Surrogate-model predictions

Within ML-DFT (r2SCAN), Rb3La2AuS4 (space group No. 20) is found to have a modulus of elasticity in shear of 16.3 GPa.